{"formula": "Ca3Mn2O7", "sg": "I4/mmm", "xc": "ML-r2SCAN+U", "hole mass [m_e]": 2.28}